Predictions of a model fitted to DFT for known or invented materials (not simulated directly)

Task: estimate the ML-r2SCAN+rVV10 result for Cs2Sr4H2Au3O4 [P31m, no. 157].
Answer: Poisson ratio 0.318

Q: What does ML-r2SCAN+rVV10 give for C12H12N6Br4 [P-1, no. 2]?
A: The Poisson ratio is 0.306.

Task: estimate the ML-DFT (r2SCAN) result for Ti12IrIn3 [P4/mmm].
Answer: Poisson ratio 0.310

Q: What does ML-DFT (r2SCAN) give for La3Ni2IrPt6 intermetallic [R-3m, no. 166]?
A: The Poisson ratio is 0.331.

Q: What does ML-DFT (r2SCAN) give for Ir3As2Ge2 [R-3c]?
A: The Poisson ratio is 0.328.

Task: estimate the ML-DFT (r2SCAN) result for Mn5Pd4Sn intermetallic [P4/mmm, no. 123].
Answer: Poisson ratio 0.317

Q: What does ML-DFT (r2SCAN) give for Hf3Ta5Sn2Te8O12 [P-42m]?
A: The Poisson ratio is 0.270.

Q: What does ML-r2SCAN+rVV10 give for gallium aluminum antimonide (GaAlSb2) [Fmm2, no. 42]?
A: The Poisson ratio is 0.254.